A fitted model's guesses for known or invented materials.

ML-r²SCAN+rVV10 run on orthorhombic Na₂SnS₃ (#36), (100) surface finished: IP = 5.48 eV
ML-HSE06 + SOC run on interface of Al₀.₆₂₅In₀.₃₇₅P with Ge grown on AlP₀.₈₁₂₅Sb₀.₁₈₇₅(110) (remark: this method failed a lab check) finished: conduction band offset (second layer relative to the first layer) = -0.01 eV
ML-r²SCAN+rVV10 run on CsNa2SbS4 (I-42m), neutral S vacancy, S-rich finished: ΔEf = 1.22 eV
ML-HSE06 + SOC run on interface of Hg₀.₃₁₂₅Mg₀.₆₈₇₅S₀.₇₅Se₀.₁₈₇₅Te₀.₀₆₂₅ with Hg₀.₄₃₇₅Mg₀.₅₆₂₅S₀.₈₁₂₅Se₀.₁₈₇₅ grown on In₀.₆₂₅Ga₀.₃₇₅As(001) (remark: this method failed a lab check) finished: conduction band offset (second layer relative to the first layer) = -0.22 eV